Learned estimates of DFT results (not simulated directly).

With ML-HSE06 + SOC, we obtain for Ge$_{0.15625}$Si$_{0.84375}$/GaAs, (110) orientation, at the in-plane lattice constant of Ge (remark: this method failed a lab check) a valence band discontinuity ΔE$_v$ (positive if higher in Si$_{0.84375}$Ge$_{0.15625}$) of 0.05 eV.